A fitted model's guesses for possibly hypothetical materials

Within ML-r²SCAN+rVV10, monoclinic Sc2HgCdInTa3O14 (C2/m) is found to have a shear elastic modulus of 84 GPa. trigonal Ti3In6SiRu2Rh6 (P3m1) was studied in ML-r²SCAN, where its shear elastic modulus equals 60 GPa. orthorhombic Ba2Au2BiAs (Pmma) was studied in ML-r²SCAN+rVV10, where its shear elastic modulus equals 25 GPa. Within ML-r²SCAN+U, monoclinic ordered Mg0.5Zn0.5CuH4O4 (Cm) is found to have a shear elastic modulus of 24 GPa. monoclinic Nb4Ga3Fe2O18 (P2/c) was studied in ML-r²SCAN+U, where its shear elastic modulus equals 86 GPa. Within ML-r²SCAN, NaInSe2 (R-3m) is found to have a shear elastic modulus of 26 GPa. monoclinic C6SNO5F9 (P2_1) was studied in ML-r²SCAN+rVV10, where its shear elastic modulus equals 5 GPa. Within ML-r²SCAN+rVV10, monoclinic BiTh3 (C2/m) is found to have a shear elastic modulus of 32 GPa.